PtV2Se6 (space group C2/m)
functional: ML-r²SCAN+rVV10
absorption of a small sphere in water (400 to 700 nm): 10.6 μm²/μm³

Ca2Au3Ga4Pt (space group P-4m2)
functional: ML-DFT (r2SCAN)
absorption of a small sphere in water (400 to 700 nm): 24.9 μm²/μm³